One useful number: Mn0.0414Fe3.231Co0.0276Ge (P6_3/mmc, hexagonal) has an ML-estimated Young's modulus of 165 gigapascals. One useful number: CeSiPd has an ML-estimated Debye temperature Θ_D of 240 K. One useful number: HfC8Br4O2 has an ML-estimated average atomic volume of 24.4 Å³. One useful number: GaCo2C has an ML-estimated indentation hardness of 1.26 GPa. One useful number: Lu2Se3 has an ML-estimated static dielectric constant ε(0) of 13. One useful number: Sb0.2Bi0.8SeCl has an ML-estimated fundamental gap of 1.6 electron-volts. One useful number: FeGeF6 has an ML-estimated refractive index n of 1.42. One useful number: Sr2(SO4)F2 has an ML-estimated average atomic volume of 13.69 Å³.